ML-r2SCAN+rVV10 gives Zr3CdSb2P (space group I4/mmm) an interband ε2 (1.25 eV) of 21.3.

ML-r2SCAN gives GaRh2CaGe (space group P4/nmm) a highest plasma frequency of 4.55 eV.

ML-r2SCAN+rVV10 shifted to the HSE06 gap predicts that Ga2Ca5Sb6 (space group Pbam) has a predicted onset above band gap of 0.456 eV.

ML-r2SCAN+U predicts that Zn2MnGeO4 (space group I-4) has a volume of 12.9 Å³ per atom.

ML-r2SCAN predicts that Mo3Nb7Zr2Hf (space group I4/mmm) has a Young's modulus of 106 GPa.

ML-r2SCAN shifted to the HSE06 gap+SOC gives BiPbKS3 (space group P21/m) a refractive index at long wavelengths of 3.03.

ML-r2SCAN gives the neutral Se vacancy (VSe) in LaAsSe (space group P21/m) a change of the net moment by a vacancy of 0.006 μB.

ML-r2SCAN gives WY2O6 (space group P212121) a hole mass (along c) of 15.0 m_e.